# Machine-learning estimates for known or invented materials

a β-(In0.125Ga0.875)2O3/β-Al1.25In0.25Ga0.5O3 heterostructure (substrate: β-Al0.75Ga1.25O3(010)) was studied in an ML model of a dielectric-dependent hybrid+SOC (remark: this method failed a lab check), where its valence band discontinuity ΔE_v (positive if higher in β-In0.25Ga1.75O3) equals 0.13 eV.

Within an ML model of a dielectric-dependent hybrid+SOC, a β-(Al0.125Ga0.875)2O3/β-Al0.5In0.5GaO3 heterostructure (substrate: β-Al0.25In0.25Ga1.5O3(001)) (remark: this method failed a lab check) is found to have a valence band discontinuity ΔE_v (positive if higher in β-Al0.25Ga1.75O3) of -0.16 eV.

a KNb0.75Sb0.25O3/KNbO3 heterostructure (substrate: BaHf0.75Ge0.25O3(001)) was studied in an ML model of a dielectric-dependent hybrid+SOC (remark: this method failed a lab check), where its valence band discontinuity ΔE_v (positive if higher in KNb0.75Sb0.25O3) equals -0.18 eV.

Within an ML model of a dielectric-dependent hybrid+SOC, β-Al0.25In0.25Ga1.5O3/β-Al1.5In0.5O3 on β-AlGaO3(010) (remark: this method failed a lab check) is found to have a valence band discontinuity ΔE_v (positive if higher in β-Al0.25In0.25Ga1.5O3) of 0.27 eV.

a SrHfO3/Ba0.5Sr0.5HfO3 heterostructure (substrate: PbZr0.5Hf0.5O3(001)) was studied in an ML model of a dielectric-dependent hybrid+SOC (remark: this method failed a lab check), where its valence band discontinuity ΔE_v (positive if higher in SrHfO3) equals -0.03 eV.

Within an ML model of a dielectric-dependent hybrid+SOC, AgNbO3/PbHfO3 on SrTiO3(001) (remark: this method failed a lab check) is found to have a valence band discontinuity ΔE_v (positive if higher in AgNbO3) of 0.04 eV.

a NaNbO3/NaTa0.25Sb0.75O3 heterostructure (substrate: GdScO3(001)) was studied in an ML model of a dielectric-dependent hybrid+SOC (remark: this method failed a lab check), where its valence band discontinuity ΔE_v (positive if higher in NaNbO3) equals 0.53 eV.

a NaNbO3/AgTaO3 heterostructure (substrate: CaZr0.5Ge0.5O3(001)) was studied in an ML model of a dielectric-dependent hybrid+SOC (remark: this method failed a lab check), where its valence band discontinuity ΔE_v (positive if higher in NaNbO3) equals -0.82 eV.

CaSn0.25Ti0.75O3/CaZrO3 on SrTiO3(001) was studied in an ML model of a dielectric-dependent hybrid+SOC (remark: this method failed a lab check), where its valence band discontinuity ΔE_v (positive if higher in CaSn0.25Ti0.75O3) equals 0.24 eV.

a Ba0.5Ca0.5TiO3/KTa0.5Nb0.5O3 heterostructure (substrate: BaSn0.5Ti0.5O3(001)) was studied in an ML model of a dielectric-dependent hybrid+SOC (remark: this method failed a lab check), where its valence band discontinuity ΔE_v (positive if higher in Ba0.5Ca0.5TiO3) equals 0.15 eV.

a β-(Al0.375Ga0.625)2O3/β-Al0.25In0.25Ga1.5O3 heterostructure (substrate: β-Al1.5In0.5O3(−201)) was studied in an ML model of a dielectric-dependent hybrid+SOC (remark: this method failed a lab check), where its valence band discontinuity ΔE_v (positive if higher in β-Al0.75Ga1.25O3) equals -0.22 eV.

Within an ML model of a dielectric-dependent hybrid+SOC, β-Ga2O3/β-Al0.25Ga1.75O3 on β-In0.5Ga1.5O3(010) (remark: this method failed a lab check) is found to have a valence band discontinuity ΔE_v (positive if higher in β-Ga2O3) of -0.02 eV.

Within an ML model of a dielectric-dependent hybrid+SOC, Sr0.5Pb0.5TiO3/BiAlO3 on CaTiO3(001) (remark: this method failed a lab check) is found to have a valence band discontinuity ΔE_v (positive if higher in Sr0.5Pb0.5TiO3) of 0.57 eV.

Within an ML model of a dielectric-dependent hybrid+SOC, a PbHfO3/NaSbO3 heterostructure (substrate: KTa0.75Nb0.25O3(001)) (remark: this method failed a lab check) is found to have a valence band discontinuity ΔE_v (positive if higher in PbHfO3) of 1.36 eV.

a Ba0.5Sr0.5TiO3/Na0.5Ag0.5TaO3 heterostructure (substrate: NaTaO3(001)) was studied in an ML model of a dielectric-dependent hybrid+SOC (remark: this method failed a lab check), where its valence band discontinuity ΔE_v (positive if higher in Ba0.5Sr0.5TiO3) equals -0.21 eV.

Within an ML model of a dielectric-dependent hybrid+SOC, a β-(Al0.25Ga0.75)2O3/β-Al0.25In0.25Ga1.5O3 heterostructure (substrate: β-In0.25Ga1.75O3(010)) (remark: this method failed a lab check) is found to have a valence band discontinuity ΔE_v (positive if higher in β-Al0.5Ga1.5O3) of 0.07 eV.